These calculated values have been blurred a little, so none is exact.

Based on approximate DFT-r2SCAN, the lowest energy found relative to the nearest pair (charge +2, 3.15 Å apart) for Al on Si's site next to Cl on C's site in 4H-SiC (P63mc) is estimated at 0.5 eV.
For Si0.875Sn0.125/Si0.59375Ge0.40625 on Si0.875Sn0.125(001), the electron barrier from the first layer into the second expected from approximate HSE06 with spin–orbit coupling is about 0.15 eV.
The segregation energy (from the interior of Si) obtained with approximate DFT-r2SCAN for the Si-on-Si₀.₇₅Ge₀.₂₅(001) heterojunction with Al incorporated on an interfacial Ge or Si lattice site (1.66×10¹⁴ atoms/cm²) (remark: the alloy is an ordered stand-in) is -0.18 eV.
[approximate DFT-r2SCAN] The segregation energy (from the interior of Si) for Se substituting for Ge or Si at the Ge/Si(110) heterointerface (1.59×10¹⁴ atoms/cm²) is -0.1 eV.
Entry for a WS₂/Sb₂Te₂Se van der Waals heterostructure (remark: this method failed a lab check: barrier for holes): approximate r²SCAN+rVV10 with HSE06 band edges hole barrier from the lower sheet into the upper = about 1.2 eV.
Property: binding energy (positive if they attract) (between neutral defects); system: In on Si's site next to Se on Si's site in diamond cubic Si (Fd-3m); approximate DFT-HSE06 value: 1.62 eV.
Using approximate DFT-r2SCAN, we find that the segregation energy at the deepest site for Te solute in hcp Co at 550 K is about -0.50 eV.
Question: For Bi₂Se₃(0001) [R3̄m] grown on BaGeO₃(001) [P2₁2₁2₁], what is the valence offset (film less substrate) in approximate r²SCAN+rVV10 with HSE06 band edges? Answer: about 1.39 eV.
The approximate DFT-r2SCAN functional places the partition energy (inside Ge less inside Si) for Ga substituting for Ge or Si at the Ge/Si(001) heterointerface (1.69×10¹⁴ atoms/cm²) at -0.57 eV.
For the binding energy (positive if they attract) (between neutral defects) of Sn incorporated on the Zn sublattice next to Si incorporated on the Zn sublattice in wurtzite zinc(II) oxide (No. 186), approximate DFT-HSE06 yields about 0.5 eV.
